Task: estimate the ML-r2SCAN+rVV10 result for C2SeY4 (R-3m).
Answer: plasma frequency 2.06 eV

Task: estimate the ML-r2SCAN meta-GGA result for B5Ga2Ge (P3m1).
Answer: plasma frequency 5.92 eV

Q: What does ML-r2SCAN meta-GGA give for Al2Ir6MgS6Zr4 (C2/m)?
A: The plasma frequency is 2.40 eV.

Task: estimate the ML-r2SCAN+rVV10 result for BaCu2Sb (P4/mmm).
Answer: plasma frequency 4.32 eV